ML estimates for materials that may not exist (not first-principles results)

## GaN with an a-Y₀.₆Al₀.₄O₁.₅ overlayer
ML-r2SCAN with hybrid band edges results
remark: a learned potential made the glass; this method failed a lab check
band offset CBM(Y₀.₆Al₀.₄O₁.₅) − CBM(GaN): 1.8 eV

## Mg3BeB4C (space group P-6m2)
ML-r2SCAN results
formation energy per atom: -0.1 eV atom⁻¹